Estimates for ideal, clean interfaces

Compound & Method & W_sep [J m-2] \\
\hline
Ir(100)/LaZn(110) interface & ML-predicted r2SCAN+rVV10 & 4.55 \\